Approximate values: calculated results with some random noise added.

Note that the approximate PBE0 (3+/2+) level relative to the valence band maximum for substitutional Ge on the Al site neighboring substitutional La on the Al site in α-Al₂O₃ is 0.50 eV.
The short answer is that the approximate r2SCAN meta-GGA strongest segregation energy for the Sn impurity in Ti at T = 600 K is about -0.08 eV.
Approximate r2SCAN meta-GGA | vacancy-mediated W diffusion on the Mo sublattice in Mo (No. 229, bcc) | solute-vacancy binding energy (positive = attractive) | 0.01 eV
For the E(impurity at interface) − E(impurity in bulk Si) of an interfacial P_Ge or P_Si defect in the Si₀.₅Ge₀.₅/Si(110) heterostructure (1.19·10¹⁴ at./cm²) (remark: the alloy is an ordered stand-in), approximate HSE06 hybrid DFT yields -0.02 eV.
If approximate r2SCAN meta-GGA is used for substitutional F on the O site neighboring substitutional La on the Hf site in ferroelectric orthorhombic HfO₂, the resulting E_rel (lowest found at r = 4.8 Å, q = 0, zero at the nearest pair) is 0.2 eV.
This section concerns the Mn impurity in Co at T = 400 K, whose ΔG_seg at grain boundaries in approximate r2SCAN meta-GGA is -0.3 eV.
The approximate r2SCAN meta-GGA prediction for the upper bound on the 3D migration barrier of As migration by the vacancy mechanism in SiC (P63mc, 4H, on Si's site, paired with a vacancy of Si, charge +1) (remark: The program warned of excitonic_instability at the lowest form or on the highest hop, so an electronic state may not be the lowest; At the highest saddle the closed shell isn't the lowest electronic state; If the spin changes on the way, to 2 unpaired electrons, the barrier in r2SCAN could be as low as 5.51 eV) is 6.86 eV.
Next is a CaBi₂ contact to SiGe(001) (remark: this method failed its lab check), where approximate r²SCAN with HSE06 band edges puts the p-type Schottky barrier at 1.62 eV.
